Estimated by a model fitted to DFT

When Tiᵢ migration in zinc monosulfide [No. 216] (zinc-blende, charge state +1) is calculated with ML-predicted DFT-r2SCAN, the migration barrier is 1.33 eV. We ran ML-estimated DFT-r2SCAN on Auᵢ migration in titanium(IV) oxide [No. 136] (rutile, charge state -1) and found that its migration barrier is 1.08 eV. When Cr migration by the vacancy mechanism in SiC [P63mc] (4H, on Si's site, paired with a vacancy of Si, charge 0) is calculated with estimated DFT-HSE06, the migration barrier is 5.68 eV. We ran estimated DFT-r2SCAN on Be migration by the interstitial mechanism in ZrO2 [P42/nmc] (tetragonal, charge +2) and found that its migration barrier is 1.1 eV. When interstitial vanadium diffusion in elemental silicon [No. 227] (diamond-cubic, charge state +1) is calculated with ML-DFT-HSE06, the migration barrier is 1.17 eV. We ran ML-estimated DFT-r2SCAN on Niᵢ migration in diindium trioxide [No. 206] (bixbyite, charge state +1) and found that its migration barrier is 0.58 eV. We ran estimated DFT-r2SCAN on Crᵢ migration in ordered Hf₀.₅Zr₀.₅O₂ [No. 7] (ordered ferroelectric, charge state +3) and found that its migration barrier is 2.67 eV. We ran ML-DFT-r2SCAN on Coᵢ migration in germanium(IV) oxide [No. 152] (α-quartz, charge state +1) and found that its migration barrier is 0.27 eV. When Au migration by the vacancy mechanism in TaN [P-6m2] (WC-type, on N's site, paired with a vacancy of N) is calculated with estimated DFT-r2SCAN, the migration barrier is 4.95 eV. We ran surrogate DFT-r2SCAN on P migration by the interstitial mechanism in BeO [P63mc] (wurtzite, charge +1) and found that its migration barrier is 1.47 eV. When Teᵢ migration in calcium difluoride [No. 225] (fluorite-type, charge state +6) is calculated with estimated DFT-HSE06, the migration barrier is 3.5 eV. When Inᵢ migration in hafnium(IV) oxide [No. 29] (polar orthorhombic, charge state +1) is calculated with ML-estimated DFT-r2SCAN, the migration barrier is 1.7 eV. We ran ML-DFT-r2SCAN on Geᵢ migration in zinc telluride [No. 216] (zinc-blende, charge state 0) and found that its migration barrier is 0.56 eV. When Biᵢ migration in trisilicon tetranitride [No. 176] (β-phase, charge state +1) is calculated with surrogate DFT-r2SCAN, the migration barrier is 0.15 eV. We ran ML-predicted DFT-HSE06 on Wᵢ migration in gallium(III) antimonide [No. 216] (zinc-blende, charge state +2) and found that its migration barrier is 1.3 eV. We ran estimated DFT-r2SCAN on Agᵢ migration in carbon [No. 227] (diamond-cubic, charge state 0) and found that its migration barrier is 0.7 eV. When Se migration by the interstitial mechanism in GaN [P63mc] (wurtzite, charge +2) is calculated with surrogate DFT-r2SCAN, the migration barrier is 1.21 eV. When vanadium migration by the interstitial mechanism in ZnO [P63mc] (wurtzite, charge +1) is calculated with surrogate DFT-r2SCAN, the migration barrier is 1.01 eV. When Mg migration by the interstitial mechanism in SnO [P4/nmm] (tetragonal, charge +2) is calculated with ML-predicted DFT-r2SCAN, the migration barrier is 0.69 eV. When Bᵢ migration in red copper oxide [No. 224] (cuprite, charge state -1) is calculated with estimated DFT-r2SCAN, the migration barrier is 0.89 eV. When Fe migration by the interstitial mechanism in SiO2 [P3221] (α-quartz, charge 0) is calculated with ML-predicted DFT-HSE06, the migration barrier is 0.27 eV. When Cl migration by the interstitial mechanism in Y2O3 [Ia-3] (bixbyite, charge +1) is calculated with surrogate DFT-r2SCAN, the migration barrier is 1.58 eV.